The following values are all machine-learning estimates of the named functional's results, rather than calculations or measurements. Some random noise has been added.

Density functional theory with ML-HSE06 puts the neutral-pair binding energy for a complex of a single F interstitial and Sb on the Ge sublattice at nearest-neighbour separation in rutile GeO2 at about 3.7 eV.
Here the segregation energy (minimum dopant energy over interface sites minus its energy within the semiconductor) for the Ti/Si(110) interface with In at a site normally held by Si (remark: an idealized interface) is given by ML-r2SCAN as about -1.1 eV.
We consider an interstitial vanadium atom at an interface site in the Zn/Ge(001) stack (remark: an idealized interface), for which the ML-r2SCAN segregation energy per dopant atom is about -2.5 eV.
Note on a vacancy decorated with four In on adjacent substitutional sites in germanium after capturing Zr at an interstitial site: attachment energy (one extra neutral interstitial joining a neutral cluster, positive if bound) with ML-HSE06 is about 1.3 eV.
If you need the pairing energy (isolated neutral defects minus neutral pair, positive if bound) for P on the N sublattice as a nearest neighbour of the Au interstitial in wurtzite AlN, ML-HSE06 gives about 1.2 eV.
Next is the Ag interstitial bound to the dopant-decorated vacancy Bi2V in Si (Fd-3m) (remark: all defects neutral), where ML-HSE06 puts the interstitial trapping energy at 2.8 eV.
If ML-r2SCAN is used for Sb(0001) bonded to WO2(111) (tugarinovite structure) with S impurities at 8.2e14 cm⁻² in between (remark: not checked against measurements), the resulting film-substrate work of separation (including relaxation, with the impurity remaining on the surface where it is more stable) is 0.3 J/m².
For amorphous Zr0.9Al0.1O1.95 on Si(001) with Sc at an interstitial site at the interface (remark: an idealized interface; a learned potential made the glass), the ML-r2SCAN interfacial dopant segregation energy is about -3.2 eV.
For Pt(111) on HfO2(001) (baddeleyite structure) with an amount of N equivalent to 0.53 ML between them (remark: this method failed a lab check: a work of adhesion's change between two substrates), we find the ML-r2SCAN+rVV10 work of separation (relaxed separated slabs minus the joined interface, per unit area, with the impurity on its preferred side) to be 0.43 J/m².
Based on ML-HSE06, the binding energy of the added interstitial for the defect in silicon made by adding the Cu interstitial to a single NV defect (remark: all defects neutral) is estimated at 3.1 eV.
In the ML-r2SCAN description of Ag(111) in contact with Hf-ended aluminium diboride-type HfB2(0001) across an interface containing O at 1/3 monolayer coverage (remark: not checked against measurements), the relaxed separation energy per unit area is 1.7 J/m².
